Values estimated by a neural network for materials that may not exist.

crystal, symmetry, system, method, E_vac − E_VBM [eV]
SrCaSn2O6, "Pmn2_1, no. 31", "(010)-oriented surface, from the bulk band edges", ML-HSE06 hybrid DFT, 7.6
BaMg2N2, "P-3m1, no. 164", "(0001)-oriented surface, from the bulk band edges", ML-r2SCAN meta-GGA, 2.4
Ca3AlP3, "Pnma, no. 62", "(101)-oriented surface, from the bulk band edges", ML-HSE06 hybrid DFT, 3.2
K2Ti4O9, "P-3c1, no. 165", "(0001)-oriented surface, from the bulk band edges", ML-r2SCAN+rVV10, 4.5
RaSrTiSe4, "P2_1/m, no. 11", "(10-1)-oriented surface, from the bulk band edges", ML-HSE06 hybrid DFT, 4.8
BaCd2P2, P2/m, "(101) surface, from the bulk band edges", ML-r2SCAN+rVV10, 3.7
Ac2FeGaO6, "R32, no. 155", "(21-31)-oriented surface, from the bulk band edges", ML-HSE06 hybrid DFT, 6.3
ScNb3O9, "P2_1, no. 4", "(100)-oriented surface, from the bulk band edges", ML-HSE06 hybrid DFT, 8.8
Rb2AgAsS4, "P-1, no. 2", "(10-1)-oriented surface, from the bulk band edges", ML-HSE06 hybrid DFT, 5.0
C2H4LiO5P, "P2_1/c, no. 14", "(001)-oriented surface, from the bulk band edges", ML-HSE06 hybrid DFT, 8.2
KYP2S6, P-1, "(110) surface, from the bulk band edges", ML-HSE06 hybrid DFT, 6.5
Li4AlRhO5, P21/c, "(10-2) surface, from the bulk band edges", ML-HSE06 hybrid DFT, 4.8